Crystal & Space group & Method & Result \\
\hline
Mg2Rh5TiB2 & P4/mbm & ML-r²SCAN & average interband ε₂ between 800 and 2500 nm 30 \\
orthorhombic Ga$_5$Mg$_3$ & Cmcm & ML-r²SCAN & mean atomic volume 19 Å³/atom \\